| crystal | symmetry | theory | result |
|---|---|---|---|
| monolayer α-In2Se3 (octahedral In down) contacted by Ru(11-20) | - | ML-r²SCAN+rVV10 | work per unit area to rigidly separate the interface 4.66 J m⁻² |
| monoclinic ScAl3N4(010) [wurtzite (11-20)] grown on rhombohedral CuRhO2(01-12) | - | ML-r²SCAN+rVV10 with HSE06 band edges | valence band offset of ScAl3N4 with respect to CuRhO2 -1.04 eV |
| Hg7ZnO8 | #225 | ML-HSE06 | estimated band gap Eg 0.08 eV |
| C impurity in HCP Co at T = 600 K | - | ML-r2SCAN | grain boundary segregation free energy -0.56 eV |